According to ML-r2SCAN and HSE06, AuScF4 (C2/m) has a frequency of the strongest IR mode of 436 cm^-1.

At the ML-r2SCAN+rVV10 and r2SCAN level, Tl₂TeO₃ (P321) shows a frequency of the strongest IR mode of 545 cm^-1.

At the ML-r2SCAN+U and HSE06 level, Ca2MnTiO6 (Fm-3m) shows a frequency of the strongest IR mode of 342 cm^-1.

According to ML-r2SCAN meta-GGA, LaYH₂Se₄ (C2) has a frequency of the strongest IR mode of 954 cm^-1.